Machine-learning estimates, not calculations

double perovskite tricalcium tungstate (10-1)/cubic copper tantalum selenide (110) junction by estimated r2SCAN+rVV10 -> ideal work of separation (W_sep) 1.2 J m-2
scheelite hafnium germanate (001)/cubic potassium bromide (100) junction by estimated r2SCAN+rVV10 -> ideal work of separation (W_sep) 0.3 J m-2
cadmium(0001)/titanium monosilicide (210) by estimated r2SCAN+rVV10 (remark: this method has passed no lab check, and failed one on pairs that react) -> separation work 1.4 J m-2
R-3m Sr2NI(0001) on Pnma BaCu2S2(101) by estimated r2SCAN+rVV10 -> ideal work of separation (W_sep) 0.9 J m-2